ML estimates for materials that may not exist.

[ML-r2SCAN+rVV10 with HSE06 band edges] PtTe2 contact to HfSe2 monolayer (remark: this method failed a lab check): φ_Bn = 0.22 eV
[ML-r2SCAN+rVV10 with HSE06 band edges] TiTe2 contact to HfS2 monolayer (remark: this method failed a lab check): φ_Bn = 0.29 eV
[ML-r2SCAN+rVV10 with HSE06 band edges] monolayer ZrNCl on Cr(110) (remark: this method failed a lab check): φ_Bn = -0.08 eV
[ML-r2SCAN+rVV10 with HSE06 band edges] TiS2 contact to TiS3 monolayer (remark: this method failed a lab check): φ_Bn = 0.88 eV
[ML-r2SCAN+rVV10 with HSE06 band edges] monolayer ZrS3 on In(101) (remark: this method failed a lab check): φ_Bn = 0.04 eV
[ML-r2SCAN+rVV10 with HSE06 band edges] Cr(110) contact to HfSe2 monolayer (remark: this method failed a lab check): φ_Bn = 0.30 eV
[ML-r2SCAN+rVV10 with HSE06 band edges] monolayer PtSe2 on Pd(100) (remark: this method failed a lab check): φ_Bn = 1.12 eV
[ML-r2SCAN+rVV10 with HSE06 band edges] Tl(0001) contact to ZrS2 monolayer (remark: this method failed a lab check): φ_Bn = 0.28 eV
[ML-r2SCAN+rVV10 with HSE06 band edges] CoSi2(110) contact to WSe2 monolayer (remark: this method failed a lab check): φ_Bn = 0.86 eV
[ML-r2SCAN+rVV10 with HSE06 band edges] TaN(100) contact to Bi2Se3 monolayer (remark: this method failed a lab check): φ_Bn = -0.76 eV
[ML-r2SCAN+rVV10 with HSE06 band edges] Fe(110) contact to MoTe2 monolayer (remark: this method failed a lab check): φ_Bn = 0.67 eV
[ML-r2SCAN+rVV10 with HSE06 band edges] monolayer BiOI on NbN(100) (remark: this method failed a lab check): φ_Bn = -0.77 eV